Estimated by a model fitted to DFT

compound, functional, remark, result
I4/mcm W5Si3(100) on Pmc21 AlGaN2(110) [wurtzite (10-10)], ML-predicted r2SCAN+rVV10, this method failed a lab check: work of separation, separation work 1.9 J/m²
SrWO₄(112) (I4₁/a) covered by MgTe(101̄0) (P6₃mc), ML-predicted r2SCAN+rVV10, -, separation work 0.85 J/m²
Ag₂BaGeS₄(110) (I4̄2m) covered by TiSi₂(001) (Fddd), ML-predicted r2SCAN+rVV10, this method failed a lab check: work of separation, separation work 1.35 J/m²
MoO₃(100) (Pnma) covered by SrAgP(101̄0) (P6₃/mmc), ML-predicted r2SCAN+rVV10, -, separation work 0.67 J/m²
Ga(010) on LaAlO3(11−20) (rhombohedral perovskite structure), ML-predicted r2SCAN+rVV10, this method failed a lab check: a work of adhesion's change between two substrates, ideal work of separation (W_sep) 1.02 J/m²
MoB₂(011̄2) (rhombohedral MoB₂ structure)/La(111) interface, ML-predicted r2SCAN+rVV10, "this method has passed no lab check, and failed one on pairs that react", ideal work of separation (W_sep) 3.23 J/m²
Pnma NiGe(101) on P-6c2 BaTiSi3O9(0001), ML-predicted r2SCAN+rVV10, this method failed a lab check: work of separation, separation work 1.12 J/m²
CdCl₂(0001) (R3̄m) covered by Li₂O(111) (Fm3̄m), ML-predicted r2SCAN+rVV10, -, separation work 0.23 J/m²
R3m MoS2(0001) on 4H SiC(0001)B, ML-predicted r2SCAN+rVV10, -, separation work 0.74 J/m²
Mg₂Ge(110) (Fm3̄m) covered by V₃Si(100) (Pm3̄n), ML-predicted r2SCAN+rVV10, this method failed a lab check: work of separation, separation work 2.22 J/m²
LaCuO₃(112̄0) (R3̄c) covered by NdPt₂(110) (Fd3̄m), ML-predicted r2SCAN+rVV10, -, separation work 4.25 J/m²
TaS₃(101̄) (P2₁/m) covered by Mo₃Si(100) (Pm3̄n), ML-predicted r2SCAN+rVV10, -, separation work 2.31 J/m²
Er(0001) (P6₃/mmc) covered by LaZn(100) (Pm3̄m), ML-predicted r2SCAN+rVV10, -, separation work 2.45 J/m²
SrSnO₃(010) (Pnma) covered by Be(0001) (P6₃/mmc), ML-predicted r2SCAN+rVV10, this method failed a lab check: work of separation, separation work 2.49 J/m²
ZrO₂(110) (Fm3̄m) covered by NaLuS₂(101̄4) (R3̄m), ML-predicted r2SCAN+rVV10, -, separation work 1.04 J/m²
Pm-3m RuAl(100) on Pna21 ZnCl2(010), ML-predicted r2SCAN+rVV10, this method failed a lab check: work of separation, separation work 1.75 J/m²
W(110) (Im3̄m) covered by WC(112̄0) (P6̄m2), ML-predicted r2SCAN+rVV10, -, separation work 5.56 J/m²
Ni₂In₃(0001) (P3̄m1) covered by Nb₃Te(111) (Pm3̄n), ML-predicted r2SCAN+rVV10, -, separation work 3.35 J/m²
ZrO₂(001) (P4₂/nmc) covered by NdOBr(001) (P4/nmm), ML-predicted r2SCAN+rVV10, -, separation work 0.29 J/m²
RhSi(110) (P2₁3) covered by LaSn₃(100) (Pm3̄m), ML-predicted r2SCAN+rVV10, -, separation work 2.09 J/m²
SrO(110) (rock salt structure)/Sb(0001) interface, ML-predicted r2SCAN+rVV10, this method failed a lab check: a work of adhesion's change between two substrates, ideal work of separation (W_sep) 0.72 J/m²
GaAs(111)B (F4̄3m) covered by CuAu(110) (P4/mmm), ML-predicted r2SCAN+rVV10, this method failed a lab check: work of separation, separation work 1.7 J/m²
Al(001) on Ti-ended Ti2AlN(0001) (211 MAX structure), ML-predicted r2SCAN+rVV10, "this method has passed no lab check, and failed one on pairs that react", ideal work of separation (W_sep) 4.11 J/m²
Mo₃B₂(110) (P4/mbm) covered by Fe₄N(110) (Pm3̄m), ML-predicted r2SCAN+rVV10, -, separation work 5.27 J/m²
YMg(100) (Pm3̄m) covered by TiW(111) (Fd3̄m) [bcc (111)], ML-predicted r2SCAN+rVV10, -, separation work 3.31 J/m²
ScNi₂(111) (Fd3̄m) covered by Ag(110) (Fm3̄m), ML-predicted r2SCAN+rVV10, -, separation work 2.83 J/m²
Pa-3 MgSe2(100) on R-3m CuRhO2(10-14), ML-predicted r2SCAN+rVV10, -, separation work 1.39 J/m²
P63/mmc Co(0001) on P63/mmc Ti(10-11), ML-predicted r2SCAN+rVV10, -, separation work 5.05 J/m²
R-3m CaCN2(11-20) on Pnnm FeP2(101), ML-predicted r2SCAN+rVV10, -, separation work 0.87 J/m²
Ir₃Si₄(100) (Pnma) covered by BaAg₅(101̄0) (P6/mmm), ML-predicted r2SCAN+rVV10, -, separation work 2.03 J/m²
P21/c SrBiO3(10-1) on P-4m2 AlInAs2(112) [zincblende (110)], ML-predicted r2SCAN+rVV10, -, separation work 2 J/m²
AlN(112̄0) (P6₃mc) covered by Ba₃SnO(110) (Pm3̄m), ML-predicted r2SCAN+rVV10, this method failed a lab check: work of separation, separation work 0.85 J/m²